Estimates for ideal, clean interfaces

α-MoB-type MoB(112) covered by Co(0001) was studied in ML-predicted r2SCAN+rVV10 (remark: this method has passed no lab check, and failed one on pairs that react), where its work of separation equals 4.24 J/m².

Within ML-predicted r2SCAN+rVV10, the hexagonal Tc(10-11)/TiSi2(021) [Cmcm] interface is found to have a work of separation of 4.51 J/m².

the rhombohedral NiS(11-20)/bcc W(110) interface was studied in ML-predicted r2SCAN+rVV10, where its work of separation equals 3.58 J/m².

Within ML-predicted r2SCAN+rVV10, I4/m Nb5Se4(110) on P4/mmm MnGa(001) is found to have a work of separation of 2.01 J/m².

the fcc Cu(111)/hexagonal MnAs(10-11) interface was studied in ML-predicted r2SCAN+rVV10, where its work of separation equals 2.19 J/m².

Within ML-predicted r2SCAN+rVV10, the oP10-CrB4(001)/cubic FeCo(110) interface is found to have a work of separation of 4.83 J/m².

the B2 TiTc(111)/orthorhombic HfSi(001) interface was studied in ML-predicted r2SCAN+rVV10, where its work of separation equals 4.48 J/m².

Within ML-predicted r2SCAN+rVV10, the bcc K(110)/hexagonal Hf(0001) interface is found to have a work of separation of 0.94 J/m².